Q: What does ML-r2SCAN give for Re/Ca site exchange in Re3CaO6 [Cmmm, No. 65] (charge: 0)?
A: The total energy change on exchanging the positions of two nearby atoms is 4.68 eV.